Crystal  Functional  Remark  Static relative permittivity
amorphous B<sub>38.8</sub>Y<sub>1.2</sub>O<sub>60</sub>  ML-r2SCAN  a learned potential made the glass  3.93
amorphous Si50N20P17Li13 oxide  ML-r2SCAN  a learned potential made the glass  5.03
amorphous Hf<sub>19.2</sub>Lu<sub>13.4</sub>La<sub>3.6</sub>O<sub>63.8</sub>  ML-r2SCAN  a learned potential made the glass  18.1
amorphous Al<sub>21.9</sub>Zr<sub>11.7</sub>P<sub>2.9</sub>O<sub>63.5</sub>  ML-r2SCAN  a learned potential made the glass  12.2
amorphous Ge32Ga38Se30  ML-r2SCAN  a learned potential made the glass  17.1
amorphous Si42In39S19  ML-r2SCAN  a learned potential made the glass  21.0
amorphous TiMoH (atomic ratio Ti:Mo:H = 58:21:21, 2.344 g/cc)  ML-r2SCAN  a learned potential made the glass  16.5
amorphous AsTe (atomic ratio As:Te = 54:46)  ML-r2SCAN  a learned potential made the glass  24.0
amorphous Y<sub>38.1</sub>Si<sub>1.6</sub>O<sub>60.3</sub>  ML-r2SCAN  a learned potential made the glass  17.8
amorphous SiBC:H (13 at.% Si, 25 at.% B, 36 at.% C and 26 at.% H, 2.786 g/cc)  ML-r2SCAN  a learned potential made the glass  10.8
amorphous Si<sub>33.4</sub>Zr<sub>3.4</sub>Ta<sub>1.1</sub>O<sub>33.5</sub>N<sub>28.6</sub>  ML-r2SCAN  a learned potential made the glass  7.5
amorphous Lu48Hf45Si7 oxide  ML-r2SCAN  a learned potential made the glass  15.9
amorphous TiSiPH (atomic ratio Ti:Si:P:H = 23:8:33:36, 2.801 g/cc)  ML-r2SCAN  a learned potential made the glass  18.6
amorphous Si<sub>30</sub>Hf<sub>3.3</sub>O<sub>66.7</sub>  ML-r2SCAN  a learned potential made the glass  4.46
amorphous AsTeSe (atomic ratio As:Te:Se = 25:6:69)  ML-r2SCAN  a learned potential made the glass  11.4
amorphous Si<sub>22.6</sub>Na<sub>12.1</sub>B<sub>5.6</sub>O<sub>59.7</sub>  ML-r2SCAN  a learned potential made the glass  5.12
amorphous Hf<sub>26</sub>La<sub>5.3</sub>Sr<sub>4.3</sub>O<sub>64.3</sub>  ML-r2SCAN  a learned potential made the glass  18.8
melt-quenched amorphous B$_{0.52}$Si$_{0.31}$Al$_{0.17}$O$_x$  ML-r2SCAN  a learned potential made the glass  3.96
amorphous Si79Zn16Al5 oxide  ML-r2SCAN  a learned potential made the glass  4.78
amorphous Zn<sub>25.4</sub>Ba<sub>18.5</sub>Al<sub>4.9</sub>O<sub>51.2</sub>  ML-r2SCAN  a learned potential made the glass  13.8
amorphous Ge<sub>25.8</sub>Bi<sub>9.1</sub>O<sub>65.2</sub>  ML-r2SCAN  a learned potential made the glass  10.2
amorphous Si92Ca5B3 oxynitride with 38% N  ML-r2SCAN  a learned potential made the glass  5.95
amorphous Ga42Sn21Al21Zn16 oxide  ML-r2SCAN  a learned potential made the glass  11.9
amorphous Nb<sub>14.9</sub>P<sub>13.7</sub>O<sub>71.4</sub>  ML-r2SCAN  a learned potential made the glass  13.3
amorphous Ta55Al29W16 oxide  ML-r2SCAN  a learned potential made the glass  12.5
amorphous Hf<sub>29.7</sub>Zr<sub>3.7</sub>O<sub>66.7</sub>  ML-r2SCAN  a learned potential made the glass  19.8
amorphous Si<sub>29.4</sub>B<sub>2.8</sub>Sr<sub>2.4</sub>O<sub>65.4</sub>  ML-r2SCAN  a learned potential made the glass  4.54
amorphous AlN (atomic ratio Al:N = 46:54, 2.467 g/cc)  ML-r2SCAN  a learned potential made the glass  9.1
amorphous Hf<sub>18.3</sub>Al<sub>15.4</sub>Te<sub>2.2</sub>O<sub>64.1</sub>  ML-r2SCAN  a learned potential made the glass  14.7
amorphous Si<sub>26</sub>Mg<sub>14.6</sub>O<sub>44.5</sub>N<sub>14.8</sub>  ML-r2SCAN  a learned potential made the glass  7.44
amorphous Zn<sub>23.5</sub>Al<sub>14.2</sub>Ti<sub>4.4</sub>Mg<sub>2.2</sub>O<sub>55.8</sub>  ML-r2SCAN  a learned potential made the glass  12.1
amorphous In40As29Sn22Ni9 oxide  ML-r2SCAN  a learned potential made the glass  13.4